Learned estimates of DFT results for materials that may not exist (not simulated directly)

- amorphous Mg74Ge26 oxynitride with 50% N: ML-r2SCAN with HSE06's shift (remark: a learned potential made the glass; this method failed a lab check) estimated optical band gap (Tauc) 3.08 eV
- a-La2O3-Lu2O3 (molar ratio 92:8): ML-r2SCAN with HSE06's shift (remark: a learned potential made the glass; this method failed a lab check) estimated optical band gap (Tauc) 4.84 eV
- a-Sn0.72Y0.28O1.11N0.5: ML-r2SCAN with HSE06's shift (remark: a learned potential made the glass; this method failed a lab check) estimated optical band gap (Tauc) 2.38 eV
- amorphous Si58Zr28Hf14 oxide: ML-r2SCAN with HSE06's shift (remark: a learned potential made the glass; this method failed a lab check) estimated optical band gap (Tauc) 5.76 eV
- a-Al2O3–MgO–SiO2–SrO (33.3 mol% Al2O3, 26.7 mol% MgO, 22.7 mol% SiO2, 17.3 mol% SrO): ML-r2SCAN with HSE06's shift (remark: a learned potential made the glass; this method failed a lab check) estimated optical band gap (Tauc) 5.51 eV
- amorphous Ba78Zr11In11 oxide: ML-r2SCAN with HSE06's shift (remark: a learned potential made the glass; this method failed a lab check) estimated optical band gap (Tauc) 3.80 eV
- amorphous As28Se52Te20: ML-r2SCAN with HSE06's shift (remark: a learned potential made the glass; this method failed a lab check) estimated optical band gap (Tauc) 1.14 eV
- a-Sb34Te10Se56 (at.%): ML-r2SCAN with HSE06's shift (remark: a learned potential made the glass; this method failed a lab check) estimated optical band gap (Tauc) 1.20 eV
- a-Si0.85Ta0.11B0.04O0.56N0.99: ML-r2SCAN with HSE06's shift (remark: a learned potential made the glass; this method failed a lab check) estimated optical band gap (Tauc) 3.70 eV
- amorphous Si85W9Lu6 oxide: ML-r2SCAN with HSE06's shift (remark: a learned potential made the glass; this method failed a lab check) estimated optical band gap (Tauc) 4.99 eV
- amorphous Al80Zr15Co5 oxide: ML-r2SCAN with HSE06's shift (remark: a learned potential made the glass; this method failed a lab check) estimated optical band gap (Tauc) 4.98 eV
- a-Al2O3–BaO–SiO2 (52.7 mol% Al2O3, 38.2 mol% BaO, 9.2 mol% SiO2): ML-r2SCAN with HSE06's shift (remark: a learned potential made the glass; this method failed a lab check) estimated optical band gap (Tauc) 5.58 eV
- a-Ga49Se51 (at.%): ML-r2SCAN with HSE06's shift (remark: a learned potential made the glass; this method failed a lab check) estimated optical band gap (Tauc) 1.86 eV
- a-Ta2O5–GeO2–Al2O3 (71.9 mol% Ta2O5, 24.6 mol% GeO2, 3.5 mol% Al2O3): ML-r2SCAN with HSE06's shift (remark: a learned potential made the glass; this method failed a lab check) estimated optical band gap (Tauc) 4.76 eV
- a-Ga14Ge25Te39Se22 (at.%): ML-r2SCAN with HSE06's shift (remark: a learned potential made the glass; this method failed a lab check) estimated optical band gap (Tauc) 0.77 eV
- amorphous Al44C23La17In16 oxide: ML-r2SCAN with HSE06's shift (remark: a learned potential made the glass; this method failed a lab check) estimated optical band gap (Tauc) 5.01 eV
- a-Hf0.5Nb0.43Al0.07O1.61N0.38: ML-r2SCAN with HSE06's shift (remark: a learned potential made the glass; this method failed a lab check) estimated optical band gap (Tauc) 3.51 eV
- a-Ge29Si6Te44S21 (at.%): ML-r2SCAN with HSE06's shift (remark: a learned potential made the glass; this method failed a lab check) estimated optical band gap (Tauc) 0.73 eV
- a-ZnO–B2O3–P2O5 (62.1 mol% ZnO, 24.8 mol% B2O3, 13.1 mol% P2O5): ML-r2SCAN with HSE06's shift (remark: a learned potential made the glass; this method failed a lab check) estimated optical band gap (Tauc) 4.87 eV
- a-Sc2O3–HfO2–ZrO2–Bi2O3 (21.8 mol% Sc2O3, 37.2 mol% HfO2, 34.6 mol% ZrO2, 6.4 mol% Bi2O3): ML-r2SCAN with HSE06's shift (remark: a learned potential made the glass; this method failed a lab check) estimated optical band gap (Tauc) 4.50 eV
- a-Ti9As62Se29 (at.%): ML-r2SCAN with HSE06's shift (remark: a learned potential made the glass; this method failed a lab check) estimated optical band gap (Tauc) 1.16 eV
- amorphous B92Mg8 oxynitride with 29% N: ML-r2SCAN with HSE06's shift (remark: a learned potential made the glass; this method failed a lab check) estimated optical band gap (Tauc) 5.55 eV
- a-Si0.94Ga0.06O0.73N0.83: ML-r2SCAN with HSE06's shift (remark: a learned potential made the glass; this method failed a lab check) estimated optical band gap (Tauc) 4.84 eV
- a-HfO2–ZrO2–Al2O3 (72.8 mol% HfO2, 18.5 mol% ZrO2, 8.7 mol% Al2O3): ML-r2SCAN with HSE06's shift (remark: a learned potential made the glass; this method failed a lab check) estimated optical band gap (Tauc) 5.39 eV
- amorphous La61Mg18Nb11Zn10 oxide: ML-r2SCAN with HSE06's shift (remark: a learned potential made the glass; this method failed a lab check) estimated optical band gap (Tauc) 4.61 eV
- a-Zr0.58Ca0.28Y0.14O0.72N0.62: ML-r2SCAN with HSE06's shift (remark: a learned potential made the glass; this method failed a lab check) estimated optical band gap (Tauc) 3.14 eV
- a-Al0.7Mg0.3O0.58N0.51: ML-r2SCAN with HSE06's shift (remark: a learned potential made the glass; this method failed a lab check) estimated optical band gap (Tauc) 3.82 eV
- a-B18Te53Se17S12 (at.%): ML-r2SCAN with HSE06's shift (remark: a learned potential made the glass; this method failed a lab check) estimated optical band gap (Tauc) 0.86 eV
- a-Ga25In18Sb28Se29 (at.%): ML-r2SCAN with HSE06's shift (remark: a learned potential made the glass; this method failed a lab check) estimated optical band gap (Tauc) 0.40 eV
- a-Ga8Ge22As28Se42 (at.%): ML-r2SCAN with HSE06's shift (remark: a learned potential made the glass; this method failed a lab check) estimated optical band gap (Tauc) 1.13 eV
- amorphous Ni67Y22Nb11 oxide: ML-r2SCAN with HSE06's shift (remark: a learned potential made the glass; this method failed a lab check) estimated optical band gap (Tauc) 4.11 eV
- a-Sr0.61B0.39O0.25N0.63: ML-r2SCAN with HSE06's shift (remark: a learned potential made the glass; this method failed a lab check) estimated optical band gap (Tauc) 3.40 eV